Estimates for ideal, clean interfaces

At the surrogate r²SCAN+rVV10 level, Pm-3m ThTe (110) on top of Fd-3m ZrMo2 (110) shows a work of separation of 2.83 J/m².
At the surrogate r²SCAN+rVV10 level, Fm-3m Th (100) on top of P-6m2 WN (10-10) shows a work of separation of 3.06 J/m².
According to surrogate r²SCAN+rVV10, P-6m2 MoP (10-10) on top of Pnma Co2Si (101) has a work of separation of 3.95 J/m².
According to surrogate r²SCAN+rVV10, P63/mmc Na3P (0001) on top of F-43m BeS (110) has a work of separation of 0.32 J/m².
According to surrogate r²SCAN+rVV10, P63/mmc PtSb (10-10) on top of I-42d CdSnP2 (110) (remark: this method failed a lab check: work of separation) has a work of separation of 1.34 J/m².
According to surrogate r²SCAN+rVV10, Fm-3m Pt (110) on top of I4/mcm Pt3Ge (112) has a work of separation of 4.17 J/m².
According to surrogate r²SCAN+rVV10, W5Si3-type Mo5Si3 (101) with a RuAl (110) overlayer (remark: this method has passed no lab check, and failed one on pairs that react) has a work of separation of 4.32 J/m².
At the surrogate r²SCAN+rVV10 level, P63/mmc Sm (0001) on top of P63/mcm Hf5Si3 (10-10) shows a work of separation of 2.93 J/m².
At the surrogate r²SCAN+rVV10 level, Cmce CoGe2 (110) on top of Pnma SrZrO3 (010) (remark: this method failed a lab check: work of separation) shows a work of separation of 1.47 J/m².
According to surrogate r²SCAN+rVV10, P63/mmc Ti (0001) on top of P-3m1 CaZn2As2 (10-11) (remark: this method failed a lab check: work of separation) has a work of separation of 2.02 J/m².
At the surrogate r²SCAN+rVV10 level, I4/mcm AgAuF4(100) on F-43m AlAs(100) shows a work of separation of 3.75 J/m².
At the surrogate r²SCAN+rVV10 level, P-6m2 TaN (10-10) on top of P63/mmc VP (10-10) shows a work of separation of 1.37 J/m².
According to surrogate r²SCAN+rVV10, Pnnm In4Te3 (010) on top of I-42d AgInTe2 (110) has a work of separation of 0.33 J/m².
At the surrogate r²SCAN+rVV10 level, Pnma Ir3Si4 (100) on top of Cmcm HfGe2 (010) shows a work of separation of 3.12 J/m².
At the surrogate r²SCAN+rVV10 level, P-6m2 LiPd (0001) on top of Fd-3m LaRu2 (111) shows a work of separation of 2.79 J/m².
At the surrogate r²SCAN+rVV10 level, Fm-3m Pt (100) on top of Fm-3m Al (110) shows a work of separation of 5.46 J/m².
At the surrogate r²SCAN+rVV10 level, R-3m Bi4Se3 (0001) on top of P63mc CdS (0001)A (remark: this method failed a lab check: work of separation) shows a work of separation of 0.38 J/m².
According to surrogate r²SCAN+rVV10, P63/mmc Zn (0001) on top of Pmmn Cu3Al (100) has a work of separation of 2.31 J/m².
According to surrogate r²SCAN+rVV10, Im-3m Ir3Ge7 (100) on top of F-43m GaSb (100) (remark: this method failed a lab check: work of separation) has a work of separation of 1.68 J/m².
At the surrogate r²SCAN+rVV10 level, Pnma Ni2Si (001) on top of P63/mmc Ti2GaN (0001) shows a work of separation of 4.79 J/m².
According to surrogate r²SCAN+rVV10, Pm-3m HfIr3 (110) on top of Cmc21 BaZnF4 (110) (remark: this method failed a lab check: work of separation) has a work of separation of 2.14 J/m².
At the surrogate r²SCAN+rVV10 level, I4/mmm MoSi2 (101) on top of Pnma Cr3C (010) shows a work of separation of 5.4 J/m².
At the surrogate r²SCAN+rVV10 level, P63/mmc Co (10-10) on top of P-3m1 MgBr2 (0001) (remark: this method failed a lab check: work of separation) shows a work of separation of 0.23 J/m².
At the surrogate r²SCAN+rVV10 level, Fm-3m Th(100) on R-3m BaGeF6(11-20) (remark: this method failed a lab check: work of separation) shows a work of separation of 1.01 J/m².
At the surrogate r²SCAN+rVV10 level, R-3m NaTmS2 (10-14) on top of Fm-3m Li2S (110) shows a work of separation of 0.67 J/m².
According to surrogate r²SCAN+rVV10, In2O3 (11−20) (corundum type) with a Ni (111) overlayer (remark: this method failed a lab check: a work of adhesion's change between two substrates) has a work of separation of 1.8 J/m².
At the surrogate r²SCAN+rVV10 level, Fm-3m CdF2(111) on Pnma Ca2Ge(001) shows a work of separation of 1.68 J/m².
According to surrogate r²SCAN+rVV10, Ti-terminated 211 MAX-type Ti2SC (0001) with a Ga (010) overlayer (remark: this method has passed no lab check, and failed one on pairs that react) has a work of separation of 3.45 J/m².
At the surrogate r²SCAN+rVV10 level, Pm-3m HoMg (100) on top of F-43m ZnS (110) (remark: this method failed a lab check: work of separation) shows a work of separation of 2.12 J/m².
According to surrogate r²SCAN+rVV10, P4/mmm CuAu(101) on Immm RbO(011) (remark: this method failed a lab check: work of separation) has a work of separation of 0.6 J/m².
At the surrogate r²SCAN+rVV10 level, Pm-3m NbIr3 (100) on top of P2/c Lu2WO6 (001) (remark: this method failed a lab check: work of separation) shows a work of separation of 2.96 J/m².
According to surrogate r²SCAN+rVV10, Pnma BaCeO3(010) on Pm-3m KZnF3(100) has a work of separation of 1.13 J/m².